# Output of a DFT surrogate for known or invented materials (not first-principles results)

a-B$_{35}$Si$_{23}$N$_{22}$C$_{20}$ (ρ = 2.394 g/cm³)
functional: ML-r²SCAN+rVV10
remark: a learned potential made the glass
formation energy per atom (E$_{form}$): -0.19 eV per atom

amorphous 58.4SnO$_2$–27GeO$_2$–8.1In$_2$O$_3$–6.5ZnO (mol%)
functional: ML-r²SCAN+rVV10
remark: a learned potential made the glass
formation energy per atom (E$_{form}$): -1.73 eV per atom

a-Hf$_{0.84}$Si$_{0.16}$O$_{1.687}$N$_{0.209}$
functional: ML-r²SCAN+rVV10
remark: a learned potential made the glass
formation energy per atom (E$_{form}$): -3.36 eV per atom

Zr$_{66}$Mo$_{11}$Hf$_{10}$Ir$_{13}$ metallic glass
functional: ML-DFT (r2SCAN)
remark: a learned potential made the glass
formation energy per atom (E$_{form}$): -0.16 eV per atom